Estimates for ideal, clean interfaces

I41/amd Mo2N(001) on I4/mcm CuAl2(211) / ML-predicted r²SCAN+rVV10 / ideal work of separation: 2.81 J m-2